Estimates, from a fitted model

ML-estimated highest optical mode frequency [cm-1]
Al₄Cu₂TeO₁₀: 860
CaAl6: 360
Mg₂As₀.₈₁P₁.₁₉O₇: 1200
ZnSb₂F₁₂: 720
FCl₄BrO₄ (I4₁/a): 1000
CuInVS₄: 420
ZnSiSb₂: 350
BiCr₃(FeO₃)₄: 700
La₂Li₀.₄₁Cu₀.₅₉O₄: 660
CdInSbTe₄: 180
Cs₂Pb(NH₂)₆ (P3̄): 3300
CdIn₂Si₃S₁₀: 610
LiSr₄(GaN₂)₃: 740
Y₂SrNiO₅: 770
Fe₆Lu₂₃Ge: 190
K₂InAg₂F₇: 500
SrIr₀.₈₃Pt₀.₁₇O₃: 680
GdInCl₃: 270
Hf₃SnSi₂: 390
NbAl₅O₃: 580
NaAuN₂: 1300
Na₂Yb₂Ti₃O₁₀: 790
EuCl₃O₉: 1200
MgP₂: 480